Machine-learning estimates, not calculations

compound  space group  case  theory  binding energy of the complex formed via C_i(0) + H_i(+1) + 2 e⁻ → C_i–H_i(-1) [eV]
β-Ga2O3  C2/m  C_i-H_i pair  ML-estimated HSE06  0.81